Estimates for ideal, clean interfaces

Within estimated r2SCAN+rVV10, P4/nmm CuMnAs(100) on Pnnm Bi2O2S(110) (remark: this method failed a lab check: work of separation) is found to have an ideal work of separation (W_sep) of 1.23 J m⁻².